# A fitted model's guesses for real and hypothetical materials (not simulated directly)

At the ML-r2SCAN level, amorphous SiO2/HfO2 with a mixed-oxide dipole layer (75% Y, 25% Mo) (remark: a learned potential made the glass; this method failed a lab check; the HfO2 is largely crystalline) shows a Vt shift of -0.318 V.
According to ML-r2SCAN, the a-SiO2/a-HfO2 heterostructure with a ternary oxide interlayer of 50 cation% Ag and 50 cation% Lu at a cation sheet density of 3.6×10¹⁴ cm⁻² (remark: a learned potential made the glass; this method failed a lab check; the HfO2 is largely crystalline) has a Vt shift of -0.804 V.
According to ML-r2SCAN, amorphous SiO2/HfO2 with a mixed-oxide dipole layer (50% W, 50% La) (remark: a learned potential made the glass; this method failed a lab check; the HfO2 is largely crystalline) has a Vt shift of -0.414 V.
At the ML-r2SCAN level, amorphous SiO2/HfO2 with a mixed-oxide dipole layer (75% Pr, 25% Gd) (remark: a learned potential made the glass; this method failed a lab check; the HfO2 is largely crystalline) shows a Vt shift of -0.584 V.
At the ML-r2SCAN level, amorphous SiO2/HfO2 with a mixed-oxide dipole layer (50% Mg, 50% Th) (remark: a learned potential made the glass; this method failed a lab check; the HfO2 is largely crystalline) shows a Vt shift of -0.342 V.
According to ML-r2SCAN, amorphous SiO2/HfO2 with a mixed-oxide dipole layer (50% Lu, 50% Nb) (remark: a learned potential made the glass; this method failed a lab check; the HfO2 is largely crystalline) has a Vt shift of -0.066 V.
At the ML-r2SCAN level, amorphous SiO2/HfO2 with a mixed-oxide dipole layer (75% Sn, 25% Ge) (remark: a learned potential made the glass; this method failed a lab check; the HfO2 is largely crystalline) shows a Vt shift of -0.036 V.
At the ML-r2SCAN level, amorphous SiO2/HfO2 with a mixed-oxide dipole layer (50% Pr, 50% Sn) (remark: a learned potential made the glass; this method failed a lab check; the HfO2 is largely crystalline) shows a Vt shift of -0.337 V.
According to ML-r2SCAN, amorphous SiO2/HfO2 with a mixed-oxide dipole layer (50% Po, 50% Y) (remark: a learned potential made the glass; this method failed a lab check; the HfO2 is largely crystalline) has a Vt shift of -0.736 V.
At the ML-r2SCAN level, amorphous SiO2/HfO2 with a mixed-oxide dipole layer (50% Ac, 50% Sn) (remark: a learned potential made the glass; this method failed a lab check; the HfO2 is largely crystalline) shows a Vt shift of -0.401 V.
At the ML-r2SCAN level, amorphous SiO2/HfO2 with an oxide layer of 75% C and 25% V (remark: a learned potential made the glass; this method failed a lab check; the HfO2 is largely crystalline) shows a Vt shift of -0.446 V.
According to ML-r2SCAN, amorphous SiO2/HfO2 with an oxide layer of Pa (remark: a learned potential made the glass; this method failed a lab check; the HfO2 is largely crystalline) has a Vt shift of -0.213 V.
At the ML-r2SCAN level, amorphous SiO2/HfO2 with a mixed-oxide dipole layer (50% Nb, 50% P) (remark: a learned potential made the glass; this method failed a lab check; the HfO2 is largely crystalline) shows a Vt shift of -0.383 V.
At the ML-r2SCAN level, amorphous SiO2/HfO2 with a mixed-oxide dipole layer (50% Ga, 50% Lu) (remark: a learned potential made the glass; this method failed a lab check; the HfO2 is largely crystalline) shows a Vt shift of -0.078 V.
At the ML-r2SCAN level, amorphous SiO2/HfO2 with an oxide layer of 75% Ho and 25% Dy (remark: a learned potential made the glass; this method failed a lab check; the HfO2 is largely crystalline) shows a Vt shift of -0.352 V.
According to ML-r2SCAN, amorphous SiO2/HfO2 with a mixed-oxide dipole layer (75% Ba, 25% Ta) (remark: a learned potential made the glass; this method failed a lab check; the HfO2 is largely crystalline) has a Vt shift of -1.123 V.
At the ML-r2SCAN level, amorphous SiO2/HfO2 with an oxide layer of 75% Rb and 25% In (remark: a learned potential made the glass; this method failed a lab check; the HfO2 is largely crystalline) shows a Vt shift of -1.706 V.
According to ML-r2SCAN, amorphous SiO2/HfO2 with a mixed-oxide dipole layer (75% Ba, 25% Ra) (remark: a learned potential made the glass; this method failed a lab check; the HfO2 is largely crystalline) has a Vt shift of -1.321 V.
According to ML-r2SCAN, amorphous SiO2/HfO2 with an oxide layer of 75% Sr and 25% Sn (remark: a learned potential made the glass; this method failed a lab check; the HfO2 is largely crystalline) has a Vt shift of -0.914 V.
According to ML-r2SCAN, amorphous SiO2/HfO2 with a mixed-oxide dipole layer (75% Li, 25% Ti) (remark: a learned potential made the glass; this method failed a lab check; the HfO2 is largely crystalline) has a Vt shift of -0.780 V.
According to ML-r2SCAN, amorphous SiO2/HfO2 with a mixed-oxide dipole layer (75% Mo, 25% Mg) (remark: a learned potential made the glass; this method failed a lab check; the HfO2 is largely crystalline) has a Vt shift of -0.246 V.
According to ML-r2SCAN, a-SiO2/RbO_x/a-HfO2 (3.6×10¹⁴ Rb atoms/cm² in the interlayer) (remark: a learned potential made the glass; this method failed a lab check; the HfO2 is largely crystalline) has a Vt shift of -2.192 V.
At the ML-r2SCAN level, amorphous SiO2/HfO2 with a mixed-oxide dipole layer (75% B, 25% Hg) (remark: a learned potential made the glass; this method failed a lab check; the HfO2 is largely crystalline) shows a Vt shift of -0.569 V.
According to ML-r2SCAN, amorphous SiO2/HfO2 with a mixed-oxide dipole layer (75% Ho, 25% Sn) (remark: a learned potential made the glass; this method failed a lab check; the HfO2 is largely crystalline) has a Vt shift of -0.283 V.